Wherever a method is named below, the value is a machine-learned estimate of what it would give, not a calculation or measurement. Some random noise has been added.

Our estimated HSE06 estimate of the interstitial binding energy (relative to the existing neutral cluster and a distant neutral interstitial, positive if bound) for a vacancy with three Sb on neighbouring lattice sites in silicon after capturing interstitial Ru is about 2.3 eV.
Property: film-substrate work of separation (including relaxation, with the impurity remaining on the surface where it is more stable); system: Mg-ended MgB2(0001) (aluminium diboride structure) covered first with B at an areal density of 13.4 nm^-2 and then with AgMg(110) (remark: not checked against measurements); estimated r2SCAN value: 1.56 J/m2.
For a system consisting of the nearest-neighbour configuration of a single P atom replacing O and one P atom in place of a host O atom in polar orthorhombic HfO2, the estimated HSE06 binding energy (cost of moving the two defects far apart, all species neutral) is 1.3 eV.
Our estimated HSE06 estimate of the pair binding strength (energy by which the neutral pair lies below its separate neutral constituents) for a defect pair in germanium with substitutional O on the Ge site next to the Sb_Ge substitutional defect is 1.0 eV.
Next is a vacancy with two B on neighbouring lattice sites in Si, where estimated HSE06 puts the total complex binding energy (summed formation energies of the neutral constituents minus that of the neutral cluster) at 1.4 eV.
For the defect in Ge (Fd-3m) made by adding the Ta interstitial to a vacancy with three Bi on neighbouring lattice sites, the capture energy (drop in energy on adding one neutral interstitial to the neutral cluster) expected from estimated HSE06 is 1.6 eV.
Checked the estimated r2SCAN+rVV10 work of separation (relaxed, with the impurity staying on whichever surface gives the lower energy) for the interface between NiAl(110) and VC(001) (rock salt structure) containing N at 1/2 monolayer coverage (remark: this method has passed no lab check, and failed one on pairs that react) and got 1.6 J/m².
What does estimated r2SCAN+rVV10 give for the work of separation (relaxed separated slabs minus the joined interface, per unit area, with the impurity on its preferred side) of anti-CdI2-type Ta2C(01-12) covered first with Cl impurities at 2.9e14 cm⁻² and then with Bi(0001) (remark: this method has passed no lab check, and failed one on pairs that react)? 0.97 J/m2.
When interstitial Hf where W meets SiGe(001) (remark: an idealized interface) is treated with estimated r2SCAN, the segregation energy is about -3.54 eV.
According to estimated r2SCAN, the separation energy per unit area (after relaxation, impurity kept on the side that minimizes the energy) for the Ir(111)-on-baddeleyite-type HfO2(111) interface carrying Cl impurities at 2.1e14 cm⁻² (remark: not checked against measurements) equals 0.22 J/m².
For an extra Ti atom between lattice sites at an interface site in the amorphous Zr0.9Al0.1O1.95/Si(001) stack (remark: an idealized interface; a learned potential made the glass), the best-site segregation energy (interface minus semiconductor interior) expected from estimated r2SCAN is about -0.7 eV.
